Formula, Symmetry, System, Functional, Result
Co3Ni4Ga, #139, (114) face, ML-RPBE, adsorption energy of OH calculated with the RPBE functional -0.1 eV
La2RuGe3, #69, (211) face, an ML model of the study of adsorption in HSE06 (starting from r2SCAN's structures), energy of chlorine adsorption with the Heyd–Scuseria–Ernzerhof (HSE06) functional -2.2 eV
CaSeO4, #63, (100) face, an ML model of the study of adsorption in HSE06+D4 (starting from r2SCAN+rVV10's structures), ΔE_ads of H (HSE06-D4) 0.5 eV
Ta6RhSb, #200, (201) face, ML-RPBE, DFT (RPBE) adsorption energy for H* -0.9 eV
Ta5WCrC5, #8, (010) face, ML-RPBE, DFT (RPBE) adsorption energy for H* -0.8 eV
calcium ferrite-type SrSc2O4, -, (010) face, ML-r²SCAN, adsorption energy E_ads of H at the r2SCAN level 0.4 eV
TaHf4N6, #63, (130) face, an ML model of the study of adsorption in HSE06+D4 (starting from r2SCAN's structures), ΔE_ads of S (HSE06-D4) -2.4 eV
BaRu2B2, #139, (001) face, ML-r²SCAN, adsorption energy E_ads of O at the r2SCAN level -1.0 eV
YNi2Si2, #139, (103) face, an ML model of the study of adsorption in HSE06 (starting from r2SCAN's structures), HSE06 adsorption energy of CO -1.5 eV
Co3Si, #194, (20-21) face, ML-RPBE, DFT (RPBE) adsorption energy for H* -0.5 eV
Y2Au2As, Cmmm, (010) surface, an ML model of the study of adsorption in HSE06 (starting from r2SCAN's structures), HSE06 adsorption energy of COOH -1.3 eV
La3SmZrC3S8N4, C2/c, (001) surface, ML-RPBE, DFT (RPBE) adsorption energy for N* 2.0 eV
HgSnAs2, #122, (110) face, an ML model of the study of adsorption in HSE06 (starting from r2SCAN+rVV10's structures), energy of sulfur adsorption with the Heyd–Scuseria–Ernzerhof (HSE06) functional 0.1 eV
ZrIrPt5, #123, (110) face, ML-RPBE, DFT (RPBE) adsorption energy for Cl* -1.2 eV
MnNb2FeB2, P31m, (10-10) surface, ML-r²SCAN, r²SCAN adsorption energy of CO -2.7 eV
Ni26Ge8N9, #38, (001) face, ML-RPBE, DFT (RPBE) adsorption energy for H* -0.3 eV
Nb2Te3, #11, (10-1) face, an ML model of the study of adsorption in HSE06+D4 (starting from r2SCAN's structures), CO adsorption energy (HSE06+D4) -0.9 eV
Ca5Ru2Ga4, #55, (021) face, ML-r²SCAN, adsorption energy E_ads of C at the r2SCAN level 2.0 eV
Ca3Ti8S16, C2/m, (131) surface, an ML model of the study of adsorption in HSE06+D4 (starting from r2SCAN's structures), ΔE_ads of S (HSE06-D4) -0.5 eV
La2Au2Sn, #127, (110) face, ML-RPBE, adsorption energy of OH calculated with the RPBE functional -1.5 eV
Ba4GeO3, #11, (101) face, ML-RPBE, DFT (RPBE) adsorption energy for N* 0.0 eV
Zn2Co3Ge, #164, (10-10) face, ML-RPBE, DFT (RPBE) adsorption energy for H* -0.5 eV
Pd6Cu2Sb, C2/m, (101) surface, ML-RPBE, DFT (RPBE) adsorption energy for H* -0.4 eV
orthorhombic PdSn, -, (001) face, an ML model of the study of adsorption in HSE06 (starting from r2SCAN+rVV10's structures), energy of oxygen adsorption with the Heyd–Scuseria–Ernzerhof (HSE06) functional 1.4 eV
Os5Si4, #166, (0001) face, "ML-BEEF-vdW, on RPBE's structures", N adsorption energy (BEEF-vdW) -0.2 eV
PdNi2, #123, (101) face, ML-RPBE, DFT (RPBE) adsorption energy for O* 0.4 eV
AlTi9N9, #2, (110) face, ML-RPBE, adsorption energy of CO calculated with the RPBE functional -1.4 eV
Ti2NbB6, #191, (21-32) face, ML-RPBE, DFT (RPBE) adsorption energy for N* -1.1 eV
Nb3InBi, #107, (105) face, ML-RPBE, adsorption energy of CH3 calculated with the RPBE functional 0.2 eV
Li6In3Ge2Ga, #4, (101) face, "ML-BEEF-vdW, on RPBE's structures", E_ads of CO (BEEF-vdW) -0.5 eV
In3Te4As5Ir3Au3, #160, (01-15) face, an ML model of the study of adsorption in HSE06 (starting from r2SCAN+rVV10's structures), HSE06 adsorption energy of HCOO -1.5 eV
Gd2Ni2Zr, #71, (112) face, ML-RPBE, DFT (RPBE) adsorption energy for H* -0.7 eV